Estimated by a model fitted to DFT

| Formula | System | Method | Reaction energy gain for v_Hf(-2) + N_i(+1) → v_Hf–N_i(-1) [eV] |
|---|---|---|---|
| baddeleyite-type HfO2 | vacancy of Hf next to interstitial N | surrogate HSE06 | 4.72 |